Approximate values from a learned model for possibly hypothetical materials (not first-principles results).

| Crystal | Symmetry | System | Functional | E_vac − E_F [eV] |
|---|---|---|---|---|
| Ti3Cu | P3m1 | (11-21) surface | ML-DFT-PBEsol | 3.91 |